Approximate values from a learned model for known or invented materials.

Sn6TaSc (Fm-3m) by ML-r2SCAN -> bulk modulus 74 GPa